Estimates for ideal, clean interfaces

Crystal, Functional, Remark, Work of separation W_sep [J/m²]
R-3 CaSnO3(01-12) on Pbcm TlF(001), ML-r2SCAN+rVV10, -, 1.23
P63/mmc CrSb(10-10) on P63/mmc Nb4AlC3(0001), ML-r2SCAN+rVV10, -, 3
YB2(10-11) on a Ba2PCl(0001) substrate, ML-r2SCAN+rVV10, this method failed a lab check: work of separation, 0.62
I4/mmm Pt2Si(100) on Fm-3m NaF(100), ML-r2SCAN+rVV10, this method failed a lab check: work of separation, 0.41
Nb5B6(010) on a TaNi2(110) substrate, ML-r2SCAN+rVV10, -, 4.61
Ni3Sn4(001) on a Bi(0001) substrate, ML-r2SCAN+rVV10, -, 0.86
Li(111) on a K2PtS2(001) substrate, ML-r2SCAN+rVV10, this method failed a lab check: work of separation, 0.64
Fm-3m Rh(111) on Fm-3m La(111), ML-r2SCAN+rVV10, -, 4.38
Er(10-11) on a Cr3C2(100) substrate, ML-r2SCAN+rVV10, -, 3.81
AlGaAs2(100) [zincblende (110)] on a BaCu4S3(011) substrate, ML-r2SCAN+rVV10, -, 1.11
Im-3m Fe(110) on I41md NbAs(101), ML-r2SCAN+rVV10, -, 3.72
TaSe3(10-1) on a NbAs(101) substrate, ML-r2SCAN+rVV10, -, 1.43
Ti2AlN(0001) on an Au(100) substrate, ML-r2SCAN+rVV10, -, 4.51
HfW2(110) on a SrTiO3(110) substrate, ML-r2SCAN+rVV10, this method failed a lab check: work of separation, 2.66
NbSe3(001) on a V(110) substrate, ML-r2SCAN+rVV10, -, 3.2
Pt(111) on a Pd3B(110) substrate, ML-r2SCAN+rVV10, -, 3.58